CuLaNbSc (No. 216) by ML-r²SCAN => imaginary part of the interband dielectric function at 3 eV 12.4
N₈Si₅Sr₂ (No. 31) by ML-r²SCAN => zero-point vibrational energy (ZPVE) 98 meV atom⁻¹